Estimated by a model fitted to DFT

{"formula": "bcc Cs(110)/tetragonal Hf3Ge2(110) interface", "xc": "surrogate r2SCAN+rVV10", "work per unit area to separate the interface into two free surfaces [J/m2]": 0.9}
{"formula": "Fm-3m TiN(100) on Fm-3m ScS(100)", "xc": "surrogate r2SCAN+rVV10", "work per unit area to separate the interface into two free surfaces [J/m2]": 0.8}
{"formula": "rhombohedral MoB2(10-14)/orthorhombic Ca2Ge(001) interface", "xc": "surrogate r2SCAN+rVV10", "remark": "this method failed a lab check: work of separation", "work per unit area to separate the interface into two free surfaces [J/m2]": 2.4}
{"formula": "Hf(0001)/Y2Si2O7(111) interface", "xc": "surrogate r2SCAN+rVV10", "remark": "this method failed a lab check: a work of adhesion's change between two substrates", "reversible work per unit area to separate the interface into two free surfaces [J/m2]": 1.6}